According to ML-r2SCAN with HSE06 band edges, Al on Nd's site in BaNdGaO4 (space group P212121) (remark: further charges may be stable; 4f levels left out) has a (0/-1) level relative to the valence band maximum of 4.51 eV.
At the ML-r2SCAN with HSE06 band edges level, Mg_Al in Ca3Al2Pb3O12 (space group Ia-3d) (remark: further charges may be stable) shows a (0/-1) level relative to the valence band maximum of 0.85 eV.
At the ML-DD-RSH-CAM level, Va_Ge in AlGeSe (space group R-3m) (remark: further charges may be stable) shows a (0/-1) level relative to the valence band maximum of 0.44 eV.
According to ML-r2SCAN+rVV10 with HSE06 band edges, Pb on N's site in C8H5ClN4 (space group P-1) (remark: further charges may be stable) has a (0/-1) level relative to the valence band maximum of 2.64 eV.
According to ML-r2SCAN with HSE06 band edges, N_O in BaAl4O7 (space group Pnma) (remark: further charges may be stable) has a (0/-1) level relative to the valence band maximum of 2.46 eV.
At the ML-DD-RSH-CAM level, Nb_Sn in ZnSnSbAs (space group Cc) (remark: further charges may be stable) shows a (0/-1) level relative to the valence band maximum of 0.34 eV.
At the ML-r2SCAN+rVV10 with HSE06 band edges level, Pd_Te in CaYCuTeSe2 (space group Cmcm) (remark: further charges may be stable) shows a (0/-1) level relative to the valence band maximum of 0.72 eV.
According to ML-r2SCAN with HSE06 band edges, Sr_O in sodalite-type Ca4Al6O13 (remark: further charges may be stable) has a (0/-1) level relative to the valence band maximum of 5.54 eV.
According to ML-DFT-HSE06, C on As's site in CoAs3 (space group Im-3) (remark: further charges may be stable) has a (0/-1) level relative to the valence band maximum of 0.02 eV.
According to ML-r2SCAN+rVV10 with HSE06 band edges, In_Sb in Ba2GeSb4S10 (space group P4_2/mbc) (remark: further charges may be stable) has a (0/-1) level relative to the valence band maximum of 1.35 eV.
At the ML-r2SCAN with HSE06 band edges level, Va_Si in Ba4SiTe2 (space group I-42d) (remark: further charges may be stable) shows a (0/-1) level relative to the valence band maximum of 1.27 eV.
At the ML-r2SCAN with HSE06 band edges level, Cr on Sc's site in Sc3Ag3Sb4 (space group I-43d) (remark: further charges may be stable) shows a (0/-1) level relative to the valence band maximum of 0.25 eV.